Task: estimate the ML-r²SCAN+rVV10 result for NbSb$_{2}$PSeS (space group P-1, #2).
Answer: shear modulus 20.7 GPa